Estimates for ideal, clean interfaces

| Compound | Functional | Remark | Result |
|---|---|---|---|
| Im-3m V(111) on P63/mmc Sr(10-10) | ML-predicted r²SCAN+rVV10 | - | separation work 2.08 J m-2 |
| Pm-3m PaIr3(100) on Pnma PtGe(001) | ML-predicted r²SCAN+rVV10 | - | separation work 3.71 J m-2 |
| hexagonal La(0001) on orthorhombic HfSi2(001) | ML-predicted r²SCAN+rVV10 | - | separation work 2.73 J m-2 |
| cubic YZn(111) on CsCl-type TbZn(111) | ML-predicted r²SCAN+rVV10 | - | separation work 2.98 J m-2 |
| CuPd(110) on PtSi(011) | ML-predicted r²SCAN+rVV10 | this method has passed no lab check, and failed one on pairs that react | ideal work of separation (W_sep) 3.16 J m-2 |
| rhombohedral Ca2PI(0001) on cubic FeSi(100) | ML-predicted r²SCAN+rVV10 | - | separation work 0.51 J m-2 |
| cubic TbHg(110) on orthorhombic YF3(010) | ML-predicted r²SCAN+rVV10 | this method failed a lab check: work of separation | separation work 0.69 J m-2 |
| Fm-3m Ir2P(111) on P63/mmc BN(0001) | ML-predicted r²SCAN+rVV10 | this method failed a lab check: work of separation | separation work 0.3 J m-2 |
| L12 NbIr3(100) on trigonal Pr2O3(0001) | ML-predicted r²SCAN+rVV10 | this method failed a lab check: work of separation | separation work 2.11 J m-2 |
| tetragonal Mn2Au(001) on hexagonal TaS2(0001) | ML-predicted r²SCAN+rVV10 | - | separation work 2.03 J m-2 |
| cubic Nb3Pt(110) on orthorhombic Y3TaO7(010) | ML-predicted r²SCAN+rVV10 | this method failed a lab check: work of separation | separation work 2.64 J m-2 |
| cubic CuBr(111)A on hexagonal MnTe(10-10) | ML-predicted r²SCAN+rVV10 | - | separation work 0.84 J m-2 |
| cubic NaF(100) on monoclinic BiVO4(010) | ML-predicted r²SCAN+rVV10 | - | separation work 0.4 J m-2 |
| face-centered cubic Ag(110) on hexagonal TiB2(0001) | ML-predicted r²SCAN+rVV10 | - | separation work 3.29 J m-2 |
| P63/mmc Sr(10-11) on P63/mcm Hf5Al3N(10-10) | ML-predicted r²SCAN+rVV10 | - | separation work 1.68 J m-2 |
| CsCl-type NdZn(111) on cubic LaB6(111) | ML-predicted r²SCAN+rVV10 | - | separation work 2.17 J m-2 |